Machine-learning estimates, not calculations

Crystal  Case  Functional  Energy lowering upon pairing, Hf_Ga(+1) + O_N(+1) → Hf_Ga–O_N(+2) [eV]
wurtzite GaN  O at a site normally held by N as a nearest neighbour of Hf occupying one Ga site  ML-predicted HSE06  -0.52